A fitted model's guesses for materials that may not exist (not calculations):

When CaY9MgHgBi2Se8 (P4mm) is calculated with ML-r²SCAN+rVV10, the plasma frequency is 2.96 eV.